Properties predicted by machine learning for materials that may not exist.

ScSb/c-BN(110) Schottky contact
functional: ML-r2SCAN with HSE06 band edges
remark: this method failed a lab check
electron Schottky barrier: 2.76 eV

Ba3Sr3Li8P8 in P-1
functional: ML-DD-r2SCANH with spin-orbit coupling
estimated energy gap: 1.35 eV

V(110)/BaO-terminated cubic perovskite-type BaSnO3(001) stack
functional: ML-r2SCAN+rVV10 with HSE06 band edges
electron Schottky barrier: -0.74 eV

barium niobium oxide (BaNb2O3) in No. 139, (001)-oriented surface
functional: ML-r2SCAN+U+rVV10
surface energy σ: 0.88 J/m2

In0.75Al0.25As0.75Sb0.25/In0.875Al0.125Sb on GaSb(001)
functional: ML-HSE06 with spin–orbit coupling
remark: this method failed a lab check
conduction band offset of In0.875Al0.125Sb with respect to In0.75Al0.25As0.75Sb0.25: 0.53 eV

β-Al1.25Ga0.75O3/β-Al0.25In0.25Ga1.5O3 on β-Al0.25Ga1.75O3(−201)
functional: an ML model of a dielectric-dependent hybrid with spin–orbit coupling
remark: this method failed a lab check
valence band offset of β-Al1.25Ga0.75O3 with respect to β-Al0.25In0.25Ga1.5O3: -0.41 eV

Ag7PS6 in No. 198, H_{i} defect
functional: ML-HSE06
remark: further charges may be stable
charge-state transition level (+/0) referenced to the VBM: 1.70 eV

Li2Rh4Zn3 in C2/m
functional: ML-r²SCAN
bulk modulus: 140 GPa

amorphous SiO2/HfO2 stack with an oxide layer whose cations are 75% titanium and 25% calcium
functional: ML-r²SCAN
remark: a learned potential made the glass; this method failed a lab check; the HfO2 is largely crystalline
change in threshold voltage: -0.266 V

In0.1875Al0.125Ga0.6875As0.5P0.5/In0.3125Al0.5Ga0.1875P heterostructure, strained to GaAs (001)
functional: ML-HSE06 with spin–orbit coupling
remark: this method failed a lab check
valence band offset of In0.1875Al0.125Ga0.6875As0.5P0.5 with respect to In0.3125Al0.5Ga0.1875P: 0.44 eV

C12H11NO6 in No. 2
functional: ML-r2SCAN+rVV10
hole effective mass: 9.6 m_e

amorphous Fe62Co19P19
functional: ML-r²SCAN
remark: a learned potential made the glass; the modulus is about 15% above a fully relaxed glass's
Young's modulus E: 152 GPa